Machine-learning estimates, not calculations

{"formula": "F-43m InAs(110) on F-43m ScPdSb(100)", "xc": "ML-predicted r²SCAN+rVV10", "work of separation [J/m^2]": 1.11}
{"formula": "Fe(110) on ZrO2(210) (polar orthorhombic hafnia structure)", "xc": "ML-predicted r²SCAN+rVV10", "remark": "this method failed a lab check: a work of adhesion's change between two substrates", "work of separation [J/m^2]": 1.41}
{"formula": "Fm-3m KF(100) on F-43m AlAs(100)", "xc": "ML-predicted r²SCAN+rVV10", "work of separation [J/m^2]": 0.67}
{"formula": "Nb3Te4 (10-10) with a TaSb2 (20-1) overlayer", "xc": "ML-predicted r²SCAN+rVV10", "work of separation [J/m^2]": 1.35}
{"formula": "CoCr2O4 (110) with a NaYS2 (10-14) overlayer", "xc": "ML-predicted r²SCAN+rVV10", "work of separation [J/m^2]": 1.3}
{"formula": "Ta4N5 (001) with an IrO2 (110) overlayer", "xc": "ML-predicted r²SCAN+rVV10", "work of separation [J/m^2]": 3.75}
{"formula": "PdAs2 (100) with a V2AlC (0001) overlayer", "xc": "ML-predicted r²SCAN+rVV10", "work of separation [J/m^2]": 3.67}
{"formula": "BaSiF6 (11-20) with a ZrSiO4 (110) overlayer", "xc": "ML-predicted r²SCAN+rVV10", "work of separation [J/m^2]": 0.34}
{"formula": "KDyS2 (0001) with an Ag3AsSe3 (11-20) overlayer", "xc": "ML-predicted r²SCAN+rVV10", "work of separation [J/m^2]": 0.45}
{"formula": "MgBr2 (0001) with an YNi2 (111) overlayer", "xc": "ML-predicted r²SCAN+rVV10", "remark": "this method failed a lab check: work of separation", "work of separation [J/m^2]": 0.44}
{"formula": "Ga (001) with a MoSi2 (001) overlayer", "xc": "ML-predicted r²SCAN+rVV10", "work of separation [J/m^2]": 1.79}
{"formula": "Pm-3m LaCd(100) on I-4 Ni3P(110)", "xc": "ML-predicted r²SCAN+rVV10", "work of separation [J/m^2]": 2.95}
{"formula": "Fddd TiSi2(111) on P63/mmc Re(0001)", "xc": "ML-predicted r²SCAN+rVV10", "work of separation [J/m^2]": 4.11}
{"formula": "BaF2 (111) with a CaAgAs (10-10) overlayer", "xc": "ML-predicted r²SCAN+rVV10", "work of separation [J/m^2]": 0.83}
{"formula": "CoAl (110)/Ta2O5 (111) interface", "xc": "ML-predicted r²SCAN+rVV10", "remark": "this method failed a lab check: a work of adhesion's change between two substrates", "work of separation [J/m^2]": 1.29}
{"formula": "LaCuOS (101) with an YGe3 (010) overlayer", "xc": "ML-predicted r²SCAN+rVV10", "remark": "this method failed a lab check: work of separation", "work of separation [J/m^2]": 1.85}
{"formula": "Pd7Se2 (001) with a Zr3O (10-11) overlayer", "xc": "ML-predicted r²SCAN+rVV10", "work of separation [J/m^2]": 4.28}
{"formula": "Lu2Sn2O7 (110) with a Th (110) overlayer", "xc": "ML-predicted r²SCAN+rVV10", "remark": "this method failed a lab check: work of separation", "work of separation [J/m^2]": 4.51}
{"formula": "P63/mmc ZrNi3(0001) on P-31c Ti3O(0001)", "xc": "ML-predicted r²SCAN+rVV10", "work of separation [J/m^2]": 4.56}
{"formula": "P21/c TaON(100) on I41/a CaMoO4(001)", "xc": "ML-predicted r²SCAN+rVV10", "work of separation [J/m^2]": 1.96}
{"formula": "Nb3Te (110) with a CoSi (110) overlayer", "xc": "ML-predicted r²SCAN+rVV10", "work of separation [J/m^2]": 4.97}
{"formula": "CuZn (110)/GaN (11−20) interface", "xc": "ML-predicted r²SCAN+rVV10", "remark": "this method failed its lab check", "work of separation [J/m^2]": 1.64}
{"formula": "Sr (10-11) with a MgAg (100) overlayer", "xc": "ML-predicted r²SCAN+rVV10", "work of separation [J/m^2]": 1.53}
{"formula": "Pm-3m TmTl(111) on Fd-3m Si(100)", "xc": "ML-predicted r²SCAN+rVV10", "remark": "this method failed a lab check: work of separation", "work of separation [J/m^2]": 2.55}
{"formula": "Pt2Si (100) with a SrNbO3 (010) overlayer", "xc": "ML-predicted r²SCAN+rVV10", "work of separation [J/m^2]": 2.4}
{"formula": "Al(001) on Li2SiO3(100) (lithium metasilicate structure)", "xc": "ML-predicted r²SCAN+rVV10", "remark": "this method failed a lab check: a work of adhesion's change between two substrates", "work of separation [J/m^2]": 0.47}
{"formula": "NbPd3 (112) with a Ta5B6 (010) overlayer", "xc": "ML-predicted r²SCAN+rVV10", "work of separation [J/m^2]": 4.79}
{"formula": "R-3m NaYS2(10-14) on Fd-3m ZnGa2O4(110)", "xc": "ML-predicted r²SCAN+rVV10", "work of separation [J/m^2]": 1.17}
{"formula": "rhombohedral Al2O3 (01-12) with a Ta (110) overlayer", "xc": "ML-predicted r²SCAN+rVV10", "remark": "this method failed a lab check: work of separation", "work of separation [J/m^2]": 2.04}
{"formula": "F-43m VFeSb(100) on I-4 ZnIn2Se4(100)", "xc": "ML-predicted r²SCAN+rVV10", "work of separation [J/m^2]": 1.7}
{"formula": "SrHfO3 (001) with a RbHgF3 (110) overlayer", "xc": "ML-predicted r²SCAN+rVV10", "work of separation [J/m^2]": 1.86}
{"formula": "Mo5Si3 (101) with a Cs (110) overlayer", "xc": "ML-predicted r²SCAN+rVV10", "work of separation [J/m^2]": 0.98}